Compound  Space group  Method  Result
C16H14N4O4  P-1  ML-r2SCAN+rVV10  average volume per atom 9.1 Å³/atom
Zr₁₇ZnC₄N₁₅  #166  ML-DFT-r2SCAN  B/G ratio 1.5